ML estimates for known or invented materials:

Q: What does an ML model of the study of adsorption in HSE06+D4 (starting from r2SCAN's structures) give for the GaSiCN (11-20) surface (P3m1)?
A: The E_ads of CO (HSE06+D4) is -1.56 eV.

Task: estimate the ML model of the study of adsorption in HSE06+D4 (starting from r2SCAN's structures) result for the Pd2AgH2 (101) surface (I4/mmm).
Answer: E_ads of OH (HSE06+D4) 0.24 eV